Output of a DFT surrogate for materials that may not exist (not first-principles results).

At the ML-r2SCAN+rVV10 with HSE06 band edges level, monolayer MoTe2 on NbSe2 (remark: this method failed a lab check) shows an electron Schottky barrier of 1.4 eV.
According to ML-r2SCAN+rVV10, the monolayer PdS2/Ni(100) interface has a work of separation without relaxation of 2.7 J m-2.
At the ML-r2SCAN level, orthorhombic WTa4C4 [Pnma] shows a predicted bandgap energy of 0.0 eV.
According to ML-r2SCAN, a ZrVSi contact to InP(110) has an interface energy per unit area of 0.0 J m-2.